TaNb2Tl2InS9 (P2_1), paired S-on-In and In-on-S antisites, charge: 0 by ML-r2SCAN+rVV10 → formation energy of a close antisite pair 2.98 eV
RbGdHgS3 (Cmcm) by ML-r2SCAN+rVV10 → hole eff. mass 1.23 m0
La3Al4Sn2 (C2/m), (100) surface by ML-r2SCAN meta-GGA → H adsorption energy (r2SCAN) -0.67 eV
AgP4N7 (Pnma), at 300 K by ML-r2SCAN meta-GGA → isotopically pure lattice thermal conductivity 9.5 W/(m K)
GaN covered by amorphous Ca0.5La0.5O1.07N0.12 by ML-r2SCAN with hybrid band edges (remark: a learned potential made the glass; this method failed a lab check) → conduction band step from the semiconductor to the insulator 0.90 eV
Sr3CaO4 (Pm-3m), interstitial N by an ML model of the study of a defect (r2SCAN, against HSE06's band edges) (remark: further charges may be stable) → mid-gap defect formation energy in the most favourable chemical-potential limit 4.21 eV
amorphous 66.7Nb2O5–33.3BaO (mol%) by ML-r2SCAN with HSE06's shift (remark: a learned potential made the glass; this method failed a lab check) → predicted optical band gap (Tauc) 4.32 eV
alumotantite (aluminium tantalate), H_i defect by an ML model of the study of a defect (r2SCAN, against HSE06's band edges, with one trapped carrier's self-interaction removed) (remark: further charges may be stable) → mid-gap defect formation energy in the most favourable chemical-potential limit 0.13 eV